1. Ho3BaSiTe7 in P63, no. 173: ML-r²SCAN shifted to the HSE06 gap birefringence at 589 nm 0.191
2. C3H11NO7As2Cu in P-1, no. 2: ML-r²SCAN+rVV10 shifted to the HSE06 gap birefringence at 589 nm 0.069
3. CsMgFeBr4 in P21/m, no. 11: ML-r²SCAN+rVV10 shifted to the HSE06 gap birefringence at 589 nm 0.070
4. CrAsSe4 in P21212, no. 18: ML-r²SCAN+rVV10 shifted to the HSE06 gap birefringence at 589 nm 0.83
5. CsK2YCl6 in P1, no. 1: ML-r²SCAN+rVV10 shifted to the HSE06 gap birefringence at 589 nm 0.0081
6. Li2(SH)(SeH) in Pm, no. 6: ML-r²SCAN shifted to the HSE06 gap birefringence at 589 nm 0.064
7. Zn2Te3O8 in C2/m: ML-r²SCAN shifted to the HSE06 gap birefringence at 589 nm 0.196
8. NiSn2Si3(PO4)6 in R3, no. 146: ML-r²SCAN+U shifted to the HSE06 gap birefringence at 589 nm 0.0195
9. Rb6Li2Ca3HBr15 in P-421m, no. 113: ML-r²SCAN+rVV10 shifted to the HSE06 gap birefringence at 589 nm 0.0090
10. SnCl2O6F2 in P21: ML-r²SCAN+rVV10 shifted to the HSE06 gap birefringence at 589 nm 0.115
11. K2TcI4Br2 in C2/m, no. 12: ML-r²SCAN+rVV10 shifted to the HSE06 gap birefringence at 589 nm 0.50
12. Na2BaPa2O7 in I4/mmm, no. 139: ML-r²SCAN shifted to the HSE06 gap birefringence at 589 nm 0.046
13. KCdBr2F in P21/m, no. 11: ML-r²SCAN+rVV10 shifted to the HSE06 gap birefringence at 589 nm 0.083
14. IrGeSe in R-3m, no. 166: ML-r²SCAN+rVV10 shifted to the HSE06 gap birefringence at 589 nm 0.48
15. Rb2LaTc2Sb4O17F5 in R-3, no. 148: ML-r²SCAN shifted to the HSE06 gap birefringence at 589 nm 0.037
16. C16H4N2Se2F6 in P-1: ML-r²SCAN+rVV10 shifted to the HSE06 gap birefringence at 589 nm 1.07
17. SrAgSbO3 in P21/m: ML-r²SCAN shifted to the HSE06 gap birefringence at 589 nm 0.151
18. CsK7Sr8Sb8 in P4212, no. 90: ML-r²SCAN+rVV10 shifted to the HSE06 gap birefringence at 589 nm 0.054
19. Se12H19Bi3O2 in P-1, no. 2: ML-r²SCAN+rVV10 shifted to the HSE06 gap birefringence at 589 nm 0.212
20. Na2PoBr6 in R-3, no. 148: ML-r²SCAN shifted to the HSE06 gap + SOC birefringence at 589 nm 0.033
21. lithium tetrasilicate in P-1, no. 2: ML-r²SCAN shifted to the HSE06 gap birefringence at 589 nm 0.0127
22. Nb2Tl4Se3S3 in P63mc, no. 186: ML-r²SCAN+rVV10 shifted to the HSE06 gap birefringence at 589 nm 0.154
23. C13H12As2O3 in P-1, no. 2: ML-r²SCAN+rVV10 shifted to the HSE06 gap birefringence at 589 nm 0.222
24. AgBiGe2O6 in P21, no. 4: ML-r²SCAN shifted to the HSE06 gap birefringence at 589 nm 0.045
25. C16H15N3O6 in P1, no. 1: ML-r²SCAN+rVV10 shifted to the HSE06 gap birefringence at 589 nm 0.61
26. Sr2Si2Se5 in P21/c: ML-r²SCAN+rVV10 shifted to the HSE06 gap birefringence at 589 nm 0.086
27. Ca4SbPO in I4mm, no. 107: ML-r²SCAN shifted to the HSE06 gap birefringence at 589 nm 0.112
28. K2TiCl4F2 in C2/m: ML-r²SCAN+rVV10 shifted to the HSE06 gap birefringence at 589 nm 0.220
29. Li3TeBr in P21/m: ML-r²SCAN+rVV10 shifted to the HSE06 gap birefringence at 589 nm 0.037
30. Ag2Al2Te3O in C2: ML-r²SCAN+rVV10 shifted to the HSE06 gap birefringence at 589 nm 0.199
31. KH2SI in P1, no. 1: ML-r²SCAN+rVV10 shifted to the HSE06 gap birefringence at 589 nm 0.102
32. SnSF2 in P21, no. 4: ML-r²SCAN shifted to the HSE06 gap birefringence at 589 nm 0.204